Output of a DFT surrogate for real and hypothetical materials (not calculations)

Task: estimate the ML-HSE06 + SOC result for an InAlSb (In fraction 0.3125)/HgZnTe (Hg fraction 0.625) heterostructure, strained to Cd₀.₃₇₅Mg₀.₆₂₅Te (110) (remark: this method failed a lab check).
Answer: valence band discontinuity ΔEv (positive if higher in In₀.₃₁₂₅Al₀.₆₈₇₅Sb) 0.13 eV

Q: What does ML-DFT-r2SCAN give for a stack with a mixed oxide of thorium (50%) and tantalum (50%) between amorphous SiO₂ and amorphous HfO₂ (remark: a learned potential made the glass; this method failed a lab check; the HfO2 is largely crystalline)?
A: The threshold voltage shift ΔVth is -0.254 V.

Task: estimate the ML-DFT-r2SCAN result for the (111) facet of Ga₁₂Y₂CaB in P4̄m2.
Answer: E_vac − EF 4.04 eV

Task: estimate the ML-DFT-r2SCAN result for a-SrO-La₂O₃-SiO₂ (molar ratio 54:22.7:23.3) (remark: a learned potential made the glass).
Answer: estimated Eg including tail states 3.74 eV

Task: estimate the ML-DFT-r2SCAN result for KNdW2O8 in C2/c.
Answer: ε(0) 12.6

Q: What does ML-DFT-r2SCAN give for the (110) facet of Tm₂CaSe₄ in Pnma?
A: The energy of adsorption of OH (r²SCAN meta-GGA) is -0.39 eV.

Q: What does ML-DFT-r2SCAN give for ZnMgY in P6̄2m?
A: The formation enthalpy is -0.30 eV/atom.

Q: What does ML-DFT-r2SCAN give for Os₇Lu₄P₆ in P4̄?
A: The modulus of elasticity in shear is 94 GPa.